Estimates, from a fitted model

Columns: ML-estimated bandgap [eV]; ML-estimated formation enthalpy [eV/atom]; ML-estimated highest phonon frequency [cm^-1]; ML-estimated volume per atom [Å³]
Se4PtBi2O16 2.4, -0.87, 920, 14.4
HfWH2O6 3.9, -2.30, 2100, 11.6
Cl2Te 2.3, -0.51, 310, 30
Zn6Cl2O5 3.6, -1.71, 640, 15.0
KYbHgSe3 1.6, -1.29, 210, 28
NaTi0.9RbFe0.1O3 2.9, -2.56, 800, 15.2
K2SrMo2O8 4.4, -2.42, 910, 16.7
Rb2As 0.48, -0.52, 180, 38
ZrFeO4 1.7, -2.65, 730, 10.8
Y3Al4.7Ga0.3O12 6.5, -3.63, 860, 10.8
InAs0.21P0.79 (#216) 1.2, -0.35, 320, 26
Gd2Co2Se2O3 (I4/mmm) 1.4, -2.16, 520, 16.0
MgTi4Pd3O12 1.4, -2.44, 730, 10.6
Ag2CaO2 2.7, -1.41, 490, 15.1
RbIn(SO3)2 4.8, -1.69, 1100, 16.0
GaSe0.3Te0.7 1.6, -0.62, 290, 28